According to ML-HSE06 with spin–orbit coupling, the Ga0.5In0.5As–Ga0.1875In0.8125As heterointerface on a (001) InP substrate (remark: this method failed a lab check) has a conduction band offset Ec(In0.8125Ga0.1875As) − Ec(In0.5Ga0.5As) of -0.15 eV.